# Surrogate-model predictions for materials that may not exist

ML-r2SCAN with HSE06 band edges run on monoclinic Ba2NbN3 (C2/c, #15), point defect N_i (remark: further charges may be stable) finished: transition level above valence band (0/-1) = 1.91 eV
ML-r2SCAN+rVV10 run on monolayer h-BN contacted by VN(100) finished: unrelaxed work of separation = 0.41 J/m²
ML-r2SCAN, quasi-harmonic to first order run on tetragonal Rh4Zn3Ge (P4/mmm, #123) finished: mean linear thermal expansion at 300 K by r2SCAN = 10.7 10⁻⁶/K
ML-r2SCAN run on orthorhombic Hf2Ir3Pd3O15 (Pmm2, #25) finished: energy of formation = -1.46 eV per atom
ML-RPBE run on RhTlPb (Fmmm), (012) surface finished: adsorption energy of HCOO by RPBE = -0.80 eV
ML-r2SCAN+rVV10 run on P21/c HfO2(10-1) on P4/mmm TiAl(101) (remark: this method failed a lab check) finished: work of separation = 2.01 J/m²
ML-HSE06 on a learned potential's paths run on Ga8SbAs7 (F-43m), Ga migration by the vacancy mechanism, charge: 3, path: the easiest finished: migration barrier = 1.99 eV
ML-r2SCAN run on orthorhombic Y2Mg3GaCu2Sn8 (Cmm2, #35) finished: energy of formation = -0.26 eV per atom
ML-HSE06 run on cubic FrSrF3 (Pm-3m, #221), (210) surface plane, from the bulk band edges finished: ionization potential = 7.74 eV
ML-r2SCAN with HSE06's shift run on a-Hf–Ba–Si–O–N (22.3 at.% Hf, 15 at.% Ba, 5.6 at.% Si, 30.3 at.% O and 26.9 at.% N) (remark: a learned potential made the glass; this method failed a lab check) finished: predicted Tauc gap = 3.30 eV
ML-r2SCAN run on rhombohedral Sc3ZrCo8 (R3m, #160) finished: plasma frequency = 3.06 eV
ML-r2SCAN run on rhombohedral Ti3N2 (R-3m, #166), neutral point defect v_N, N-rich finished: defect formation energy = 4.06 eV
ML-RPBE run on O4CoSi (P4/mcc), (110) surface finished: adsorption energy of C by RPBE = 3.29 eV
ML-r2SCAN+rVV10 run on fcc Ga(111) with a NbB2(10-11) overlayer, fit 3 (remark: this method failed a lab check) finished: work of separation = 1.95 J/m²
ML-r2SCAN run on monoclinic LiBS2O8 (Pc, #7) finished: electronic permittivity = 2.31
ML-r2SCAN+rVV10 run on trigonal LiMg2ScS4 (P-3m1, #164), (01-12) surface plane finished: surface energy = 0.69 J/m²
an ML model of a dielectric-dependent hybrid+SOC run on KTa0.25Nb0.75O3/PbTiO3 on K0.5Na0.5TaO3(001) (remark: this method failed a lab check) finished: hole barrier from the first layer into the second = -1.13 eV
ML-r2SCAN+rVV10 run on a-Si15.8La14Al7O63.2 (remark: a learned potential made the glass) finished: Young's modulus = 80 GPa
ML-r2SCAN with HSE06 band edges run on ScCu in contact with AlGaN2(000-1) (remark: this method failed a lab check) finished: electron barrier = 1.20 eV
ML-r2SCAN+rVV10 with HSE06 band edges run on Cr(110) on RuSi(110) (remark: this method failed a lab check) finished: electron barrier = 0.42 eV
ML-r2SCAN+rVV10 run on Cmc21 Y3GaO6(110) on Ia-3 Dy2O3(110) (remark: this method failed a lab check) finished: work of separation = 2.22 J/m²
ML-r2SCAN, quasi-harmonic to first order run on La4Hf2Zn6Sb3P (P-4m2) finished: mean linear thermal expansion at 300 K by r2SCAN = 11.6 10⁻⁶/K
ML-r2SCAN run on tetragonal In (I4/mmm, #139), dilute Ir solute finished: heat of solution from its element = 0.75 eV
ML-r2SCAN+rVV10 run on a-Ta–Al–O–N (27.6 at.% Ta, 2.7 at.% Al, 62.7 at.% O and 7 at.% N) (remark: a learned potential made the glass) finished: formation energy = -2.87 eV/atom